CuBi₂KS₄ (Cmc2₁), Ge(Cu) center, in the growth that favours it most / ML-r2SCAN with HSE06 band edges (remark: further charges may be stable) / defect formation energy at the valence band maximum (q = +1): 0.0 eV
CaGe2O5 (Pbam), interstitial H, in the growth that favours it most / ML-r2SCAN with HSE06 band edges (remark: further charges may be stable) / defect formation energy at the valence band maximum (q = +1): -2.0 eV
Mg4P6N12S (I-43m), O on N's site, in the growth that favours it most / ML-r2SCAN with HSE06 band edges (remark: further charges may be stable) / defect formation energy at the valence band maximum (q = +1): -1.6 eV
HgCdSi2As4 (Pc), Cr on Cd's site, in the growth that favours it most / ML-r2SCAN+rVV10 with HSE06 band edges (remark: further charges may be stable) / defect formation energy at the valence band maximum (q = +1): 0.9 eV
CaF₂ (Fm-3m), S(F) center, in the growth that favours it most / ML-r2SCAN with HSE06 band edges (remark: further charges may be stable) / defect formation energy at the valence band maximum (q = +1): 0.1 eV
GaMg₂AgSe₄ (I-42m), Mg(Ag) center, in the growth that favours it most / ML-r2SCAN+rVV10 with HSE06 band edges (remark: further charges may be stable) / defect formation energy at the valence band maximum (q = +1): -1.1 eV
Ge₃SiO₈ (P3₂21), Hᵢ center, in the growth that favours it most / ML-r2SCAN with HSE06 band edges (remark: further charges may be stable) / defect formation energy at the valence band maximum (q = +1): -2.5 eV
SrBa₅O₆ (C2/m), H(O) center, in the growth that favours it most / ML-r2SCAN with HSE06 band edges (remark: further charges may be stable) / defect formation energy at the valence band maximum (q = +1): -1.6 eV
cubic Lu₂O₃, Hᵢ center, in the growth that favours it most / ML-r2SCAN with HSE06 band edges (remark: further charges may be stable) / defect formation energy at the valence band maximum (q = +1): -1.7 eV
Sc4Zr3O12 (P1), Zr on Sc's site, in the growth that favours it most / ML-r2SCAN with HSE06 band edges (remark: further charges may be stable) / defect formation energy at the valence band maximum (q = +1): -4.3 eV
MgGe4O9 (F-43m), interstitial O, in the growth that favours it most / ML-r2SCAN with HSE06 band edges (remark: further charges may be stable) / defect formation energy at the valence band maximum (q = +1): 1.8 eV
Al₂CaO₄-II, Hᵢ center, in the growth that favours it most / ML-r2SCAN with HSE06 band edges (remark: further charges may be stable) / defect formation energy at the valence band maximum (q = +1): -2.1 eV
Cd₄Se₃S (Pmn2₁), Ba(Cd) center, in the growth that favours it most / ML-r2SCAN+rVV10 with HSE06 band edges (remark: further charges may be stable) / defect formation energy at the valence band maximum (q = +1): 1.3 eV
Cu₂La₂O₂TeS (P4mm), In(La) center, in the growth that favours it most / ML-r2SCAN with HSE06 band edges (remark: further charges may be stable) / defect formation energy at the valence band maximum (q = +1): 1.5 eV
WSe2 (P63/mmc), F on Se's site, in the growth that favours it most / ML-r2SCAN+rVV10 with HSE06 band edges (remark: further charges may be stable) / defect formation energy at the valence band maximum (q = +1): 1.2 eV
thortveitite-type In₂Si₂O₇, V(In) center, in the growth that favours it most / ML-r2SCAN with HSE06 band edges (remark: further charges may be stable) / defect formation energy at the valence band maximum (q = +1): 5.9 eV